Approximate values: calculated results with some random noise added.

We consider the As-Hf pair (As(Si)–Hf(Si)) in α-quartz SiO2, for which the approximate HSE06 binding energy E_b for neutral defects (positive if bound) is 0.0 eV.
According to approximate HSE06, the binding energy E_b for neutral defects (positive if bound) for Si on Ga's site next to Si on Ga's site in zinc-blende GaAs (F-43m) equals -0.08 eV.
What does approximate HSE06 give for the binding energy E_b for neutral defects (positive if bound) of the Ge-Hf pair (Ge(Al)–Hf(Al)) in alpha-Al2O3? about 3.22 eV.
In the case of the C-Si pair (C(As)–Si(Al)) in zincblende AlAs (F-43m, #216), the binding energy E_b for neutral defects (positive if bound) from approximate HSE06 is about 2.6 eV.
The approximate HSE06 number for the binding energy E_b for neutral defects (positive if bound) of the Cd-Sn pair (Cd(Ga)–Sn(Ga)) in wurtzite GaN is about 3.38 eV.
Approximate HSE06 binding energy E_b for neutral defects (positive if bound) for the C-Sc pair (C(N)–Sc(Al)) in 2H-AlN: about 0.0 eV.
Note on the Be-vacancy pair (Be(Al)–Vac(N)) in wurtzite AlN: binding energy E_b for neutral defects (positive if bound) with approximate HSE06 is about 4.5 eV.
For a system consisting of the Al-O pair (Al(B)–O(N)) in h-BN, the approximate HSE06 binding energy E_b for neutral defects (positive if bound) is about 1.92 eV.
Next is the B-H pair (B(Ge)–H(i)) in α-Ge, where approximate HSE06 puts the binding energy E_b for neutral defects (positive if bound) at 1.84 eV.
Estimated binding energy E_b for neutral defects (positive if bound) for Al on Ge's site next to Sb on Ge's site in rutile GeO2 (P42/mnm) (approximate HSE06): 3.66 eV.
For reference, the approximate HSE06 binding energy E_b for neutral defects (positive if bound) for As on Si's site next to B on Si's site in zinc-blende SiGe (F-43m, an ordered alloy) (remark: As_Si–B_Si(0) can rearrange into a lower defect; B_Si(-1) can rearrange into a lower defect) is about 1.03 eV.
